Machine-learning estimates, not calculations

Compound & Theory & Remark & Result \\
\hline
LaCu2(10-11) on a ScGe(010) substrate & ML-predicted r2SCAN+rVV10 & - & ideal work of separation (W_sep) 1.88 J/m² \\
BaF2(111) on a Nd2O3(0001) substrate & ML-predicted r2SCAN+rVV10 & - & ideal work of separation (W_sep) 0.69 J/m² \\
Co2FeAl(100) on a Bi2TeO5(100) substrate & ML-predicted r2SCAN+rVV10 & this method failed a lab check: work of separation & ideal work of separation (W_sep) 1.48 J/m² \\
LaMg3(100) on a LiGa(100) substrate & ML-predicted r2SCAN+rVV10 & - & ideal work of separation (W_sep) 1.66 J/m² \\
Ti3O(0001) on a Pt2B(0001) substrate & ML-predicted r2SCAN+rVV10 & - & ideal work of separation (W_sep) 5.96 J/m² \\
Ni(111)/MgWO4(010) (wolframite type) interface & ML-predicted r2SCAN+rVV10 & this method failed a lab check: a work of adhesion's change between two substrates & separation work 0.89 J/m² \\
I4/mmm Gd2BiO2(001) on I4/mcm CoSn2(110) & ML-predicted r2SCAN+rVV10 & - & ideal work of separation (W_sep) 2.22 J/m² \\
RhSi(110) on a ZnSiAs2(110) substrate & ML-predicted r2SCAN+rVV10 & this method failed a lab check: work of separation & ideal work of separation (W_sep) 1.41 J/m² \\
MoC(10-10) on a LaPb3(111) substrate & ML-predicted r2SCAN+rVV10 & - & ideal work of separation (W_sep) 2.05 J/m² \\
NaRhO2(0001) on a NdGaO3(110) substrate & ML-predicted r2SCAN+rVV10 & - & ideal work of separation (W_sep) 1.4 J/m² \\
ZrSi(001) on a Ti3Ge(101) substrate & ML-predicted r2SCAN+rVV10 & - & ideal work of separation (W_sep) 3.66 J/m² \\
CoSn(0001) on a Ni3B(010) substrate & ML-predicted r2SCAN+rVV10 & - & ideal work of separation (W_sep) 4.52 J/m² \\